Surrogate-model predictions

crystal, symmetry, system, theory, remark, result
ceria (CeO₂), Fm3̄m, oxygen divacancy, ML-estimated HSE06, -, "pair binding energy ((V_O-V_O)⁺² formed from V_O⁺¹ + V_O⁺¹, positive if bound) 0.19 eV"
diamond cubic Si, Fd-3m, vacancy of Si next to interstitial Fe, ML-HSE06, shallow levels aren't counted, ε(0/-1) − Ev 0.81 eV
rutile SnO₂, -, defect pair of Sr substituting for Sn and Be substituting for Sn, ML-predicted HSE06, -, "pair binding energy ((Be_Sn-Sr_Sn)⁺² formed from Be_Sn⁺¹ + Sr_Sn⁺¹, positive if bound) 1.79 eV"
β-Ga₂O₃, -, "interstitial Pd (Pdᵢ) diffusion, q = +2", surrogate HSE06, -, migration barrier 0.84 eV
wurtzite AlN, P63mc, Fe on Al's site next to Mg on Al's site, ML-estimated HSE06, -, "pair binding energy ((Fe_Al-Mg_Al)⁺¹ formed from Fe_Al⁺¹ + Mg_Al⁰, positive if bound) 0.25 eV"
monoclinic ZrO₂, -, "interstitial B (Bᵢ) diffusion, q = -1", ML-predicted r²SCAN, -, migration barrier 1.57 eV
wurtzite GaN, -, defect pair of I substituting for N and Ag substituting for Ga, surrogate HSE06, -, "pair binding energy (EF = Ev + Eg/2, positive if bound) 2.53 eV"
low quartz (SiO₂), -, defect pair of vanadium at an interstitial site and Re substituting for Si, ML-HSE06, -, "pair binding energy (EF = Ev + Eg/2, positive if bound) 0.95 eV"
4H-SiC, -, defect pair of Na at an interstitial site and a Si vacancy, ML-predicted HSE06, shallow levels aren't counted, ε(+1/0) − Ev 0.35 eV
HfSiO₄, I4₁/amd, defect pair of Ti substituting for Hf and Sr substituting for Si, surrogate HSE06, -, "pair binding energy ((Sr_Si-Ti_Hf)⁺² formed from Sr_Si⁺² + Ti_Hf⁰, positive if bound) 1 eV"
C, Fd-3m, Fe on C's site next to Zn on C's site, surrogate HSE06, -, "pair binding energy ((Fe_C-Zn_C)⁰ formed from Fe_C⁰ + Zn_C⁰, positive if bound) 5.01 eV"
bixbyite In₂O₃, -, defect pair of Si substituting for In and P substituting for O, surrogate HSE06, shallow levels aren't counted, ε(+2/0) − Ev 2.04 eV
theta-Al₂O₃, -, defect pair of Zn substituting for Al and W substituting for Al, surrogate HSE06, shallow levels aren't counted, Ec − ε(+2/+1) 4.33 eV
h-BN, P63/mmc, B on N's site next to interstitial Li, surrogate HSE06, -, "pair binding energy ((B_N-Liᵢ)⁻¹ formed from B_N⁻² + Liᵢ⁺¹, positive if bound) 3.41 eV"
hexagonal La2O3, P-3m1, P on O's site next to interstitial O, ML-estimated HSE06, -, "pair binding energy (neutral pair from neutral constituents, positive if bound) 2.48 eV"
zincblende Si₀.₅Ge₀.₅, -, "defect pair of a Si vacancy and In substituting for Si, ordered alloy phase", ML-estimated HSE06, -, "pair binding energy ((In_Si-V_Si)⁻³ formed from In_Si⁻¹ + V_Si⁻², positive if bound) -0.15 eV"